Properties predicted by machine learning for possibly hypothetical materials (not simulated directly)

formula, functional, valence offset (film less substrate) [eV]
Ba3Nb2O8 (01-12) (R-3m)/InNbO4 (11-1) (P2/c) interface, ML-r2SCAN+rVV10 with HSE06 band edges, 0.05
CaPtF6 (01-12) (R-3)/CdS (100) (F-43m) interface, ML-r2SCAN+rVV10 with HSE06 band edges, -2.65